crystal & symmetry & system & theory & remark & result \\
\hline
Ag$_6$Ge$_6$Bi$_5$AsS$_{18}$ & P1 & - & ML-r²SCAN & - & formation energy -0.3 eV atom⁻¹ \\
Y$_2$Re$_4$ZnGe$_3$ & P$\bar{4}$m2 & - & ML-r²SCAN & - & formation energy -0.3 eV atom⁻¹ \\
CuZn(110) bonded to orthorhombic perovskite-type lanthanum scandate (010) & - & - & ML-r2SCAN+rVV10 & this method failed a lab check & ideal work of separation (W$_{sep}$) 1.3 J/m^2 \\
Ca$_3$MnTa$_3$N$_8$ & R$\bar{3}$m & (0001) face & ML-r²SCAN & - & surface energy 1.4 J/m^2 \\